Compound, Space group, Case, Theory, Remark, Result
amorphous SiO2/HfO2 gate stack with 3.6×10¹⁴ cations/cm² in its 50% Gd–50% Y oxide dipole layer, -, -, ML-r2SCAN, a learned potential made the glass; this method failed a lab check; the HfO2 is largely crystalline, gate threshold voltage shift -0.425 V
Zr2Rh on 6H-SiC(0001), -, -, ML-r2SCAN, -, energy per unit interface area 0.81 J m⁻²
Al2Si2O7, C2/c, "interstitial Ga, in the growth that favours it most", ML-r2SCAN with HSE06 band edges, further charges may be stable, defect formation energy at mid-gap 3.43 eV
C8H6Cl2CuN2, "P-1, triclinic", -, ML-r2SCAN+rVV10, -, hole effective mass 11.9 mₑ
Hf2Mg13Ge3Pt9Au12, "P1, triclinic", -, ML-r2SCAN, -, ΔE_f -0.66 eV atom⁻¹
MgS/ZnCdSe (Zn content 56.25%) heterostructure (substrate: GaAs(001)), -, -, ML-HSE06 + spin-orbit coupling, this method failed a lab check, valence band offset ΔE_v (positive if lower in Zn0.5625Cd0.4375Se) -1.74 eV
Rh2InP, "Pmmn, orthorhombic", -, ML-r2SCAN, -, bulk modulus K 159 GPa
K2TlIn3O6, "C2/m, monoclinic", -, ML-r2SCAN, -, ε(0) 15.0